crystal, space group, system, functional, result
triclinic ScPS4 (scandium thiophosphate), "P-1, triclinic", temperature: 300 K, ML-r2SCAN+rVV10, isotopically pure lattice thermal conductivity 3.5 W m⁻¹ K⁻¹
ZnInAsTe, R3m, -, ML-r2SCAN+rVV10, mean κ_lat at 300 K with no phonon–isotope scattering (r2SCAN phonon BTE) 12.4 W m⁻¹ K⁻¹